Rough figures, taken from calculations and perturbed at random

1. silicon, C on Si's site next to interstitial Ni: approximate HSE06 neutral binding energy 0.54 eV
2. zinc-blende GaAs (space group F-43m), nearest-neighbor pair of Sn substituting for Ga and a Si_As substitution: approximate HSE06 binding energy evaluated at mid-gap 0.82 eV
3. monoclinic ZrO2, Ga atom occupying a Zr site paired with a Ta_Zr substitution: approximate HSE06 binding energy in the neutral charge state 4.57 eV
4. InGaZnO4 (space group P2/m), complex of N at an O site and a H_i interstitial, an ordered alloy: approximate HSE06 (remark: N_O–H_i(+5) may not be converged; N_O(+4) may not be converged) energy released by the reaction N_O(+4) + H_i(+1) → N_O–H_i(+5) -1.06 eV
5. 4H-SiC, Al on Si's site next to Mg on Si's site: approximate HSE06 binding energy (positive if they attract) (between neutral defects) 0.41 eV
6. HfSiO4 (space group I41/amd), nearest-neighbor pair of Ti at a Hf site and F substituting for O: approximate HSE06 defect-pair binding energy for F_O(+1) + Ti_Hf(-1) → F_O–Ti_Hf(0) 1.12 eV
7. α-quartz SiO2, 1NN complex of substitutional Sn on the Si site with an extra Li atom between lattice sites: approximate HSE06 complex binding energy with E_F at mid-gap 0.29 eV
8. bulk 2H-WS2, Nb on W's site next to a vacancy of W: approximate HSE06 charge-conserving binding energy for Nb_W(-1) + v_W(-1) → Nb_W–v_W(-2) 0.02 eV
9. CaF2 (space group Fm-3m), single Na atom replacing Ca with the H_i defect as its nearest neighbour: approximate HSE06 binding energy at E_F = mid-gap 1.1 eV
10. β-Ga2O3, Zr-on-Ga substitution paired with S occupying one O site at nearest-neighbour distance: approximate HSE06 binding energy of the pair in charge state +3 -0.84 eV
11. bulk 2H-MoS2, N_S substitutional defect paired with Ti occupying one Mo site at nearest-neighbour distance: approximate HSE06 energy gain upon N_S(-1) + Ti_Mo(-1) → N_S–Ti_Mo(-2) -0.15 eV
12. B4 ZnO, nearest-neighbour configuration of Al at a site normally held by Zn and one Ga atom in place of a host Zn atom: approximate HSE06 binding energy with pair and constituents neutral -1.06 eV